Estimated by a model fitted to DFT

[ML-estimated r2SCAN+rVV10] WC (101̄0) (P6̄m2)/YPtSb (100) (F4̄3m) (remark: this method failed a lab check: work of separation): W_sep = 2.7 J m-2
[ML-estimated r2SCAN+rVV10] TaTe₂ (201̄) (C2/m)/Th (110) (Fm3̄m): W_sep = 1.7 J m-2
[ML-estimated r2SCAN+rVV10] Cu₂HgSiS₄ (110) (Pmn2₁)/BaAu₂O₄ (100) (I4₁/a): W_sep = 1.4 J m-2
[ML-estimated r2SCAN+rVV10] TaAs (101) (I4₁md)/MoTe₂ (001) (P2₁/m): W_sep = 0.8 J m-2
[ML-estimated r2SCAN+rVV10] Co₂Al₉ (001) (P2₁/c)/Cu₂GeS₃ (010) (Cc) (remark: this method failed a lab check: work of separation): W_sep = 1.5 J m-2
[ML-estimated r2SCAN+rVV10] LiZn (110) (Fd3̄m)/Ir₃Ge₇ (110) (Im3̄m): W_sep = 2.4 J m-2
[ML-estimated r2SCAN+rVV10] I4/mmm In(001) on I41/amd YSi2(001): W_sep = 1.3 J m-2
[ML-estimated r2SCAN+rVV10] WSi₂ (101) (I4/mmm)/BaTe₃ (100) (P4̄2₁m) (remark: this method failed a lab check: work of separation): W_sep = 1.2 J m-2
[ML-estimated r2SCAN+rVV10] P2/c ScNbO4(110) on P63mc GaN(10-10): W_sep = 1.2 J m-2
[ML-estimated r2SCAN+rVV10] Ni (110) (Fm3̄m)/NaMgAs (001) (P4/nmm) (remark: this method failed a lab check: work of separation): W_sep = 0.9 J m-2
[ML-estimated r2SCAN+rVV10] BaAg₂ (011) (Imma)/Bi₂Al₄O₉ (010) (Pbam) (remark: this method failed a lab check: work of separation): W_sep = 0.8 J m-2
[ML-estimated r2SCAN+rVV10] interface between Y (0001) and YB-terminated YB₂ (112̄1) (remark: this method has passed no lab check, and failed one on pairs that react): W_sep = 2.8 J m-2
[ML-estimated r2SCAN+rVV10] Pd (111) (Fm3̄m)/Co₂B (110) (I4/mcm): W_sep = 4.3 J m-2
[ML-estimated r2SCAN+rVV10] MgO (100) (Fm3̄m)/Rb₂HgO₂ (101) (I4/mmm): W_sep = 0.5 J m-2
[ML-estimated r2SCAN+rVV10] CuAl₂ (211) (I4/mcm)/ThNi₂ (101̄1) (P6/mmm): W_sep = 3 J m-2
[ML-estimated r2SCAN+rVV10] interface between Al (001) and PtSi (111) (remark: this method has passed no lab check, and failed one on pairs that react): W_sep = 2.6 J m-2